Estimates, from a fitted model

Columns: ML-estimated Debye temperature θ_D [K]; ML-estimated formation enthalpy [eV/atom]; ML-estimated bulk modulus [GPa]; ML-estimated volume per atom [Å^3]
Hg₅P₀.₂₈B₂.₇₂ | 140, 0.23, 70, 17.65
PrSiPt | 240, -1.16, 138, 21.1
FeNdSi | 310, -0.59, 79, 19.13
RbBaF3 | 240, -3.64, 38.0, 22.0
Pb₅Co₃Mn₂ | 170, 0.08, 66, 19.24
TlIn₀.₈₅Al₀.₁₅Te₂.₀₄ [I4/mcm] | 140, -0.41, 20.8, 32.3
Fe₂KO₃ | 400, -1.73, 79, 13.55
Bi2Co2O4Se2Y | 240, -1.50, 72, 16.48
GaN0.99C0.01 | 630, -0.73, 205, 11.44
Sn₅Na₃ | 190, -0.21, 27.6, 28.8
SrCu₂As₁.₅₁Sb₀.₄₉ | 230, -0.57, 64, 19.86
Ga0.72Ni0.28Co [Pm-3m] | 390, -0.31, 178, 11.74
Pt₂HfC₂ [Cc] | 270, -0.32, 222, 12.80
BaMgBi2 | 160, -0.74, 32.9, 34.1
ZrGeIr₂ | 270, -0.81, 222, 15.76
Hf₀.₁₁Nb₀.₈₉ | 240, -0.05, 162, 18.48
DyCr2 | 270, 0.08, 87, 17.73
Ca2Sb2Ni2MnAs2 | 240, -0.68, 61, 20.3
Bi₂Zn₆Mn₄Rb₂Se₁₇ | 190, -0.74, 30.9, 25.9
AgMn₆Ca₄Sb₇ | 240, -0.56, 42.4, 26.0
RhSn₅La | 230, -0.57, 76, 24.7
Fe₀.₈Co₀.₂Si | 640, -0.41, 197, 11.27
Bi₂Sr | 150, -0.67, 40.4, 33.4
Ag6Te3PdS | 140, -0.15, 56, 22.0
Nd₃Si₆Pt₄ | 330, -1.05, 153, 17.84
Zr5Ga4 | 330, -0.65, 114, 19.41
Pt₂BaGe₂ | 210, -0.82, 83, 21.4
Si3Co2 | 610, -0.39, 180, 12.14
SrSiPt3 | 230, -0.90, 137, 18.15
Bi₃ZnMn | 130, -0.06, 39.1, 27.0
Pd₂TiZnSb₂ | 260, -0.60, 100, 19.41
Al0.8585B0.1515Ga0.495Cu0.495 | 390, -0.11, 98, 14.82